Values estimated by a neural network for real and hypothetical materials (not first-principles results)

hexagonal CuGa3P2Ge2 (No. 173) (temperature: 300) was studied in ML-r2SCAN meta-GGA, where its κ_L (avg., isotopically pure, 300 K, r2SCAN-BTE) equals 10 W/mK.
Within ML-r2SCAN+U, CaVP2O7 (P-1) (at 300 K) is found to have a k_L (no isotope scattering) of 2.8 W/mK.
orthorhombic Ba4Mn3O10 (No. 64) (at a temperature of 300 K) was studied in ML-r2SCAN+U, where its k_L (no isotope scattering) equals 3.1 W/mK.
orthorhombic NiGeO3 (No. 19) was studied in ML-r2SCAN meta-GGA, where its κ_L (avg., isotopically pure, 300 K, r2SCAN-BTE) equals 9 W/mK.
tetragonal BaS3 (barium trisulfide) (No. 113) was studied in ML-r2SCAN meta-GGA, where its κ_L (avg., isotopically pure, 300 K, r2SCAN-BTE) equals 2.0 W/mK.
orthorhombic TmAgSe2 (No. 19) (at a temperature of 300 K) was studied in ML-r2SCAN+rVV10, where its k_L (no isotope scattering) equals 0.9 W/mK.
cubic NaTl3F6 (No. 225) was studied in ML-r2SCAN meta-GGA, where its κ_L (avg., isotopically pure, 300 K, r2SCAN-BTE) equals 0.7 W/mK.
Within ML-r2SCAN+rVV10, SrCaS2 (Fddd) (at 300 K) is found to have a k_L (no isotope scattering) of 8 W/mK.